amorphous Si56B25Co19 oxynitride with 45% N | ML-r²SCAN+rVV10 (remark: a learned potential made the glass) | mean bond distance 1.71 angstrom
melt-quenched amorphous Fe-Co-Ta (24 at.% Co and 15 at.% Ta, balance Fe) | ML-r2SCAN (remark: a learned potential made the glass) | mean bond distance 2.63 angstrom
glassy Si-Se-Ge (41 at.% Se and 5 at.% Ge, balance Si) | ML-r²SCAN+rVV10 (remark: a learned potential made the glass) | mean bond distance 2.35 angstrom
glassy ZnMgON (40.2 at.% Zn, 12 at.% Mg, 38.7 at.% O and 9.1 at.% N) | ML-r²SCAN+rVV10 (remark: a learned potential made the glass) | mean bond distance 2.02 angstrom
36.1Al2O3–32.7TiO2–31.3ZrO2 glass (mol%) | ML-r²SCAN+rVV10 (remark: a learned potential made the glass) | mean bond distance 1.94 angstrom
glassy Se-Sb-As (34 at.% Sb and 30 at.% As, balance Se) | ML-r²SCAN+rVV10 (remark: a learned potential made the glass) | mean bond distance 2.63 angstrom
glassy hafnium barium oxide (Hf$_{0.59}$Ba$_{0.41}$O$_{1.59}$) | ML-r²SCAN+rVV10 (remark: a learned potential made the glass) | mean bond distance 2.39 angstrom
glassy BSiON (21.6 at.% B, 19.9 at.% Si, 31 at.% O and 27.5 at.% N) | ML-r²SCAN+rVV10 (remark: a learned potential made the glass) | mean bond distance 1.56 angstrom
glassy AlWON (34.3 at.% Al, 7 at.% W, 31.1 at.% O and 27.6 at.% N) | ML-r²SCAN+rVV10 (remark: a learned potential made the glass) | mean bond distance 1.88 angstrom
glassy Se-Sb-Ga (10 at.% Sb and 6 at.% Ga, balance Se) | ML-r²SCAN+rVV10 (remark: a learned potential made the glass) | mean bond distance 2.45 angstrom
glassy Ge-Se-Si-Te (35 at.% Se, 11 at.% Si and 3 at.% Te, balance Ge) | ML-r²SCAN+rVV10 (remark: a learned potential made the glass) | mean bond distance 2.45 angstrom
amorphous La51B21Sn16Ge12 oxide | ML-r²SCAN+rVV10 (remark: a learned potential made the glass) | mean bond distance 2.25 angstrom
glassy C-Mo (23 at.% Mo, balance C, mass density 2.236 g cm⁻³) | ML-r²SCAN+rVV10 (remark: a learned potential made the glass) | mean bond distance 1.72 angstrom
glassy silicon aluminum calcium oxide (Si$_{0.34}$Al$_{0.34}$Ca$_{0.32}$O$_{1.51}$) | ML-r²SCAN+rVV10 (remark: a learned potential made the glass) | mean bond distance 1.99 angstrom
glassy Se-Sb-Nb (24 at.% Sb and 23 at.% Nb, balance Se) | ML-r²SCAN+rVV10 (remark: a learned potential made the glass) | mean bond distance 2.60 angstrom
amorphous La55Bi45 oxide | ML-r²SCAN+rVV10 (remark: a learned potential made the glass) | mean bond distance 2.37 angstrom
glassy calcium boron titanium oxide (Ca$_{0.62}$B$_{0.33}$Ti$_{0.05}$O$_{1.215}$) | ML-r²SCAN+rVV10 (remark: a learned potential made the glass) | mean bond distance 2.19 angstrom
amorphous Pb57Hf43 oxide | ML-r²SCAN+rVV10 (remark: a learned potential made the glass) | mean bond distance 2.25 angstrom
glassy boron silicon phosphorus oxide (B$_{0.67}$Si$_{0.18}$P$_{0.15}$O$_{1.74}$) | ML-r²SCAN+rVV10 (remark: a learned potential made the glass) | mean bond distance 1.45 angstrom
amorphous Cu53Al47 oxide | ML-r²SCAN+rVV10 (remark: a learned potential made the glass) | mean bond distance 1.94 angstrom
amorphous Zr69Ti20Si11 oxide | ML-r²SCAN+rVV10 (remark: a learned potential made the glass) | mean bond distance 2.06 angstrom
glassy zinc aluminum indium magnesium oxide (Zn$_{0.39}$Al$_{0.26}$In$_{0.2}$Mg$_{0.15}$O$_{1.23}$) | ML-r²SCAN+rVV10 (remark: a learned potential made the glass) | mean bond distance 1.98 angstrom
amorphous Ge54Si46 oxynitride with 44% N | ML-r²SCAN+rVV10 (remark: a learned potential made the glass) | mean bond distance 1.79 angstrom
glassy Nb-Ba-O (cation ratio Nb:Ba = 85:15) | ML-r²SCAN+rVV10 (remark: a learned potential made the glass) | mean bond distance 2.14 angstrom
glassy Hf-Sr-O (cation ratio Hf:Sr = 85:15) | ML-r²SCAN+rVV10 (remark: a learned potential made the glass) | mean bond distance 2.19 angstrom
glassy lanthanum tantalum niobium oxide (La$_{0.59}$Ta$_{0.24}$Nb$_{0.17}$O$_{1.91}$) | ML-r²SCAN+rVV10 (remark: a learned potential made the glass) | mean bond distance 2.32 angstrom
melt-quenched amorphous Co-P-Ge (14 at.% P and 3 at.% Ge, balance Co) | ML-r2SCAN (remark: a learned potential made the glass) | mean bond distance 2.49 angstrom
glassy zinc indium aluminum tin oxide (Zn$_{0.34}$In$_{0.25}$Al$_{0.23}$Sn$_{0.18}$O$_{1.42}$) | ML-r²SCAN+rVV10 (remark: a learned potential made the glass) | mean bond distance 2.01 angstrom
glassy aluminum boron barium oxide (Al$_{0.63}$B$_{0.27}$Ba$_{0.1}$O$_{1.45}$) | ML-r²SCAN+rVV10 (remark: a learned potential made the glass) | mean bond distance 1.92 angstrom
glassy Si-Al-N-H (22 at.% Al, 16 at.% N and 11 at.% H, balance Si, mass density 2.899 g cm⁻³) | ML-r²SCAN+rVV10 (remark: a learned potential made the glass) | mean bond distance 2.10 angstrom
glassy tungsten silicon oxide (W$_{0.62}$Si$_{0.38}$O$_{2.62}$) | ML-r²SCAN+rVV10 (remark: a learned potential made the glass) | mean bond distance 1.78 angstrom
glassy Sb-Te-Y-S (19 at.% Te, 14 at.% Y and 7 at.% S, balance Sb) | ML-r²SCAN+rVV10 (remark: a learned potential made the glass) | mean bond distance 2.86 angstrom